Approximate values from a learned model for known or invented materials (not first-principles results)

Calculations on the β-Al<sub>0.75</sub>In<sub>0.5</sub>Ga<sub>0.75</sub>O<sub>3</sub>/β-AlGaO<sub>3</sub> heterojunction, (−201) orientation, at the in-plane lattice constant of β-Al<sub>1.5</sub>Ga<sub>0.5</sub>O<sub>3</sub> with an ML model of a dielectric-dependent hybrid + SOC (remark: this method failed a lab check) yield a CBO (β-AlGaO<sub>3</sub> − β-Al<sub>0.75</sub>In<sub>0.5</sub>Ga<sub>0.75</sub>O<sub>3</sub>) of 0.89 eV.